Estimates, from a fitted model

Columns: ML-estimated Debye temperature [kelvin]; ML-estimated rigidity modulus [GPa]
SmBiSSeO is 217 31.9
Ni0.68Zn0.17V2Se4 is 267 34.5
H$_{2}$C$_{4}$SeO is 224 5.8
LaGa$_{2}$Rh$_{3}$ is 389 76
NdSbRh is 244 39.8
TiPbPd is 254 38.6
AlCl2.97F0.03 is 247 10.2
LuAlAu is 238 45.9
LuNSb (F-43m) is 232 37.1
NaCu$_{3}$Bi$_{4}$O$_{12}$ is 350 53
Ce$_{0.08}$La$_{0.92}$Cu$_{0.4}$Te$_{2}$ is 210 25.5
Ce(Sb$_{3}$Si)$_{4}$ is 228 27.7
Sm$_{3}$Sn$_{2}$Ru$_{2}$ is 238 37.2
Co6Te6Pd is 229 29.4
In$_{0.29}$Pt$_{0.71}$Te$_{2}$ (P$\bar{3}$m1, #164) is 191 25.4
SrOs$_{2}$ is 207 50
Sr2MoAsO6 is 340 33.6
B$_{2}$Rh is 593 119
Ga$_{20}$TePd$_{4}$ (I4/m, #87) is 277 34.9
Cu3SnN7 is 298 24.3
ZrIr$_{2}$Sn is 267 78
Zr$_{4}$Te$_{2}$O is 247 44.8
LaCo$_{0.9}$Mg$_{0.1}$AsO is 342 49.4
SrSi$_{2}$Pd is 345 45.1